Estimated by a model fitted to DFT

When a P(Mg)-Ti(Mg) pair in rocksalt magnesia is calculated with ML-estimated HSE06, the association energy (positive if bound) for P(Mg)^• + Ti(Mg)^• -> (P(Mg)-Ti(Mg))^•• is 0.16 eV.
When a Co(i)-Cu(i) pair in monoclinic hafnia (P21/c) is calculated with estimated HSE06 (remark: shallow levels aren't counted), the charge-state transition level (1-/2-) referenced to the VBM is 5.26 eV.